# Learned estimates of DFT results for known or invented materials (not simulated directly)

* V₃Pd/c-BN(110) Schottky contact: ML-r²SCAN interfacial energy γ 3.23 J/m²
* amorphous S87La13 oxide: ML-r²SCAN (remark: a learned potential made the glass) ΔE_form -2.23 eV per atom
* BeTc₅Si₂ in I4/mcm, tetragonal: ML-r²SCAN bare plasma frequency ωpl 3.62 eV
* Na₂CsSbS₃ in P4̄, tetragonal: ML-HSE predicted band gap 3.14 eV
* Al₀.₇₅Sr₀.₁₉Hf₀.₀₆O₀.₆₃N₀.₅₃₇ glass: ML-r²SCAN with HSE06's shift (remark: a learned potential made the glass; this method failed a lab check) predicted Tauc-plot optical bandgap 3.99 eV
* Mg2Pt3Ga2 in R-3m: ML-r²SCAN predicted band gap 0.00 eV
* AlGaAs (Al fraction 0.375)/InAlAs (In fraction 0.6875), strained to GaAs (001): ML-HSE06 + spin-orbit coupling (remark: this method failed a lab check) valence band offset of Al₀.₃₇₅Ga₀.₆₂₅As with respect to In₀.₆₈₇₅Al₀.₃₁₂₅As -0.28 eV
* PdS₂(001) (Pbca) on top of SiGe(110) (F4̄3m): ML-r²SCAN+rVV10 with HSE06 band edges valence band offset of PdS₂ with respect to SiGe -0.03 eV